Machine-learning estimates, not calculations

{"compound": "rhombohedral LiTaO3", "system": "interstitial Hf atom carrying total charge +4", "method": "ML-estimated HSE06", "migration enthalpy [eV]": 3.34}
{"compound": "3C-SiC", "system": "+1 state of interstitial Ti atoms", "method": "estimated r2SCAN", "kinetic barrier to long-range diffusion [eV]": 2.38}
{"compound": "MgO", "system": "diffusing Lu interstitials, q = +3, rock-salt", "method": "ML-predicted HSE06", "activation energy for migration [eV]": 3.44}
{"compound": "In0.5Ga0.5As, with In and Ga in alternate (001) planes (the real alloy is mostly random)", "system": "Mn in interstitial configuration in the +1 charge state", "method": "ML-predicted HSE06", "migration enthalpy [eV]": 0.46}
{"compound": "β-Si3N4", "system": "+1 state of interstitially diffusing Pd", "method": "estimated r2SCAN", "diffusion barrier [eV]": 0.22}
{"compound": "TiO2", "space_group": "I41/amd", "system": "Mn in interstitial configuration in charge state +1, anatase", "method": "ML-predicted r2SCAN", "migration barrier [eV]": 1.03}
{"compound": "Ag", "system": "Cu_Ag-V_Ag pair, fcc", "method": "ML-estimated r2SCAN", "long-range migration barrier [eV]": 0.61}
{"compound": "Ta", "space_group": "Im-3m", "system": "In_Ta with a neighbouring V_Ta, bcc", "method": "ML-estimated r2SCAN", "kinetic barrier to long-range diffusion [eV]": 0.95}